ML estimates for real and hypothetical materials:

According to ML-r²SCAN+rVV10 with HSE06 band edges, Cmcm ScSi(001) on Amm2 BaTiO3(010) (remark: this method failed a lab check) has an n-type SBH of 0.1 eV.